# ML estimates for real and hypothetical materials

SnGe3Cl4F12 (space group P21) by ML-r²SCAN+rVV10 => volume per atom 16.9 Å^3/atom
Zr2PdGa (space group No. 38) by ML-r2SCAN => absorptance averaged over the solar spectrum in the opaque limit 43.1 %
MgCoAs2O7 (space group No. 1) by ML-PBEsol+U => integrated IR intensity (strongest peak) 948 km/mol
NaV3O8 (space group No. 72) by ML-r2SCAN => estimated change in band gap per unit volumetric strain 0.10 eV
Li2CdSiTe2Se2 (space group I-42m) by ML-r²SCAN+rVV10 => hole effective mass along the c axis 1.30 mₑ
LiCaPS4 (space group No. 82) by ML-r2SCAN => vibrational free energy at 600 K -108 meV/atom
Y8ScAs5PS6 (space group No. 157) by ML-r²SCAN+rVV10 => unscreened Drude plasma frequency ħω_p 2.40 eV
Cd(SH)I (space group No. 31) by ML-r²SCAN+rVV10 shifted to the HSE06 gap => V-number 14.3
Eu4Mg6F19 (space group I23) by ML-r2SCAN => vibrational free energy at 200 K 33.2 meV/atom
ZrFe4Ge (space group No. 216) by ML-r2SCAN => real part of the relative permittivity at 633 nm 0.2
Li5MgTiNbSeO11 (space group P-1) by ML-r2SCAN => modulus of elasticity in tension 177 GPa
RbYb3F10 (space group No. 225), T/K = 300 by ML-r2SCAN => κ_lat (grain size 100 nm) 2.08 W/m·K
Nb3V2Mo3 (space group No. 194) by ML-r2SCAN => reflectance at 650 nm 63.7 %
TiPd2Cu (space group Pmmn) by ML-r2SCAN => ħω_p,min 3.39 eV
KTbLu2Se3S2 (space group No. 19) by ML-r²SCAN+rVV10 (remark: 4f levels left out) => estimated change in band gap per unit volumetric strain 2.74 eV
Be8Ga2Sb (space group No. 12) by ML-r2SCAN => imaginary part of the interband dielectric function at 0.75 eV 55
Cs8K4Y4Co (space group No. 31) by ML-r2SCAN => average elastic wave velocity v_m 1.34 km/s
Al6B (space group No. 63) by ML-r2SCAN (remark: probably metallic, and in good metals electrons carry most of the heat) => minimum lattice thermal conductivity κ_min 1.46 W/m·K
AgGe2BO6 (space group No. 15) by ML-DD-r²SCANH with spin-orbit coupling => E_g^dir − E_g (DD-r2SCANH) 0.064 eV
Pd5Si (space group No. 8) by ML-r2SCAN => longitudinal acoustic velocity 4.63 km/s
Y3As4 (space group No. 71) by ML-r2SCAN => reflectance at 650 nm 42.1 %
Sb3O7F (space group No. 8), T/K = 300 by ML-r2SCAN => κ_lat 11.9 W/m·K
SnTe2 (space group I-42d) by ML-r²SCAN+rVV10 => electron effective mass m_e* along the c direction 0.43 mₑ
Co3Ga4 (space group No. 107) by ML-r2SCAN => total density of states (TDOS) at E_F 0.326 per eV per atom